# Output of a DFT surrogate for materials that may not exist (not simulated directly)

YGa2 on O-terminated diamond(111)
functional: ML-r2SCAN with HSE06 band edges
remark: this method failed a lab check
n-type barrier height: 4.42 eV

LaLu0.5Al0.5O3/LaScO3, (001) orientation, at the in-plane lattice constant of AgTa0.25Nb0.75O3
functional: an ML model of a dielectric-dependent hybrid+SOC
remark: this method failed a lab check
valence band step from the second layer to the first layer: 0.18 eV

SrMnO2 (P3121, no. 152), (02-21) slab
functional: ML-r2SCAN
surface energy σ: 1.04 J m-2

FeGe6SbS16 (Pmmm)
functional: ML-r2SCAN+U
estimated energy band gap: 0.33 eV

1L-α-In2Se3 (octahedral In down) on a TiTe2 electrode
functional: ML-r2SCAN+rVV10
unrelaxed work of adhesion: 0.26 J m-2

a-Ge0.42Mo0.36H0.22 (ρ = 2.117 g/cm³)
functional: ML-r2SCAN+rVV10
remark: a learned potential made the glass
Young's modulus E: 118 GPa

C3H6N8Na2O4 (P-1, no. 2)
functional: ML-r2SCAN+rVV10
estimated energy band gap: 3.41 eV

P-3m1 SrMg2As2(0001) on P63/mmc InSe(0001)
functional: ML-r2SCAN+rVV10
remark: this method failed a lab check
work of separation: 0.36 J m-2

Fe3Co4Si6Pt2W (P-6, no. 174), (11-20) slab
functional: ML-RPBE
DFT-RPBE adsorption energy E_ads of O: -0.66 eV

RbNpS2 (P63/mmc, no. 194)
functional: ML-r2SCAN+rVV10
CBM effective mass: 0.51 mₑ

1L-SnS on a Sb(01-12) electrode
functional: ML-r2SCAN+rVV10
unrelaxed work of adhesion: 0.43 J m-2

KNbO3/CaZrO3, (001) orientation, at the in-plane lattice constant of BaSnO3
functional: an ML model of a dielectric-dependent hybrid+SOC
remark: this method failed a lab check
conduction band step from the first layer to the second layer: 2.63 eV

amorphous aluminum boron silicon oxynitride (Al0.48B0.29Si0.23O0.693N0.615)
functional: ML-r2SCAN+rVV10
remark: a learned potential made the glass
mass density: 2.77 g/cm³

amorphous silicon strontium oxynitride (Si0.81Sr0.19O1.185N0.416)
functional: ML-r2SCAN
remark: a learned potential made the glass
static dielectric constant: 7.14

LaRh4As2 (P42/mnm, no. 136), (201) slab
functional: ML-r2SCAN
surface energy σ: 1.39 J m-2

AgNiPdO4 (Imma)
functional: ML-HSE06
estimated energy band gap: 0.37 eV

β-In0.25Al0.75GaO3/β-AlGaO3, (010) orientation, at the in-plane lattice constant of β-In0.5Ga1.5O3
functional: an ML model of a dielectric-dependent hybrid+SOC
remark: this method failed a lab check
conduction band step from the first layer to the second layer: 0.44 eV

Ba6PtN (P-31m, no. 162), (0001) slab
functional: ML-r2SCAN
surface energy σ: 0.25 J m-2

Y6Cu6O17 (P312), at 300 K
functional: ML-r2SCAN
phonon thermal conductivity of the isotopically pure crystal: 2.75 W/m-K

CaLaZn2 (P4/mmm, no. 123)
functional: ML-r2SCAN
ħω_p: 4.15 eV

Ge(SO3)2 (P21/c, no. 14), O vacancy defect (Vac_O)
functional: ML-DD-RSH-CAM
remark: further charges may be stable
(+/0) level relative to the valence band maximum: 3.64 eV

a-S0.7Sb0.25Si0.05
functional: ML-HSE06
remark: a learned potential made the glass
estimated band gap (tail states excluded): 2.18 eV

NaSc2Sb3O10 (Cm, no. 8)
functional: ML-r2SCAN+rVV10
estimated energy band gap: 2.44 eV

K0.5Na0.5Ta0.25Nb0.75O3/La0.5Bi0.5LuO3 on La0.5Bi0.5LuO3(001)
functional: an ML model of a dielectric-dependent hybrid+SOC
remark: this method failed a lab check
valence band step from the second layer to the first layer: -0.51 eV